1. amorphous Zn46Ge37W17 oxide: ML-r2SCAN+rVV10 (remark: a learned potential made the glass) mass density (ρ) 5.32 g/cm³
2. Ge48Si15Te37 glass (at.%): ML-r2SCAN+rVV10 (remark: a learned potential made the glass) mass density (ρ) 5.03 g/cm³